Estimated by a model fitted to DFT

Formula & Symmetry & Case & Method & Remark & Result \\
\hline
HfO2 & Pca21 & Lu migration by the interstitial mechanism, polar orthorhombic, charge +1 & ML-predicted r2SCAN & - & rate-limiting migration barrier 2.23 eV \\
ZrO2 & P21/c & Ta migration by the interstitial mechanism, monoclinic, charge 0 & estimated r2SCAN & - & migration barrier 2.7 eV \\
zinc-blende GaAs & F-43m & complex of Ga substituting for As and Sr substituting for Ga & estimated HSE06 & - & neutral binding energy 0.98 eV \\
β-Ga2O3 & C2/m & Se_O-Ga_i complex & ML-HSE06 & - & energy gain upon Se_O(+2) + Ga_i(+3) → Se_O–Ga_i(+5) -1.06 eV \\
HfZrO4 & Pc & Li on Zr's site next to a vacancy of Zr, an ordered alloy & surrogate HSE06 & shallow levels aren't counted & transition level above valence band (-1/-2) 1.66 eV \\
4H-SiC & P63mc & Al on C's site next to Sc on Si's site & ML-HSE06 & - & binding energy (attraction positive) for Al_C(+2) + Sc_Si(0) → Al_C–Sc_Si(+2) 1.55 eV \\
α-Al2O3 & - & Hf at an Al site next to a Ni atom at an interstitial site & ML-estimated HSE06 & - & binding energy (positive if they attract) (Hf_Al(-2) + Ni_i(-1) → Hf_Al–Ni_i(-3)) 1.42 eV \\
InGaZnO4 & - & interstitial Ar atoms in the 0 charge state, ordered crystalline & ML-estimated r2SCAN & - & kinetic barrier to long-range diffusion 0.98 eV \\
tetragonal SrTiO3 & - & Na on Sr's site next to Ta on Sr's site & ML-predicted HSE06 & - & binding energy (positive if they attract) (between neutral defects) 3.05 eV \\
wurtzite ZnO & - & interstitially diffusing Ru [+3] & surrogate HSE06 & - & diffusion barrier 1.44 eV \\
rutile SnO2 & P42/mnm & Sb_Sn substitution paired with interstitial Li & estimated HSE06 & - & energy lowering upon pairing, Sb_Sn(+1) + Li_i(+1) → Sb_Sn–Li_i(+2) -0.37 eV \\
ZrSiO4 & I41/amd & interstitial Sn diffusion, zircon-type, charge 0 & surrogate r2SCAN & - & activation energy for migration 0.48 eV \\